At the ML-r²SCAN+rVV10 level, As0.61Te0.16Ge0.12Se0.11 glass (remark: a learned potential made the glass) shows a dens. of 4.92 g/cc.

At the ML-r2SCAN level, the (111) surface of ZnCr2Se4 (Fd-3m) shows a surface energy σ of 0.82 J m⁻².

At the ML-DD-RSH-CAM level, N vacancy in H29C30BrN4 (P4bm) (remark: further charges may be stable) shows a (0/-) charge transition level above the VBM of 4.61 eV.

At the ML-r²SCAN+rVV10 with HSE06 band edges level, Tb(10-10) deposited on InSe(0001) [P-6m2] (remark: this method failed a lab check; 4f levels left out) shows a Φ_Bn of 0.75 eV.

According to ML-r2SCAN, the La11Sn24Pt20 (101) surface (P4_2/mmc, No. 131) has a surface energy σ of 0.98 J m⁻².

According to ML-HSE06 + SOC, InAs/In0.625Al0.375P on InAs(001) (remark: this method failed a lab check) has a conduction band offset of In0.625Al0.375P with respect to InAs of 0.88 eV.

At the ML-r2SCAN level, Au8Se (Cmmm, No. 65) shows an estimated E_gap of 0.00 eV.

According to ML-r2SCAN, Sr3Y4 (Immm, No. 71) has a K_0 of 22.2 GPa.

According to ML-r2SCAN, Ta0.55Hf0.27Si0.18O2.27 glass (remark: a learned potential made the glass) has an ε_s of 14.1.

According to an ML model of a dielectric-dependent hybrid + SOC, the junction between β-In0.5Ga1.5O3 and β-Al0.5In0.5GaO3 (substrate: β-Ga2O3(010)) (remark: this method failed a lab check) has a valence band offset of β-In0.5Ga1.5O3 with respect to β-Al0.5In0.5GaO3 of -0.17 eV.

According to ML-r²SCAN+U and PBEsol+U, Sr6Y2Co4O15 (P2/c, No. 13) has an ε(0) of 20.6.

At the ML-HSE06 level, HfTiSn4O12 (C2) shows an estimated E_gap of 3.98 eV.